Estimates, from a fitted model

As a reference point, MgGe0.1Si0.9O3 has an ML-estimated highest zone-center phonon frequency of 1200 cm⁻¹.
ML-estimated highest phonon frequency of Cd0.4Zn0.6Al2S4 is 450 cm-1 at RT.
Subject: CsAlN2 ML-estimated highest optical mode frequency
Hi, the value is 120 meV.
Panel (b): lead bromochloride, room-temperature ML-estimated highest phonon frequency 199 cm⁻¹.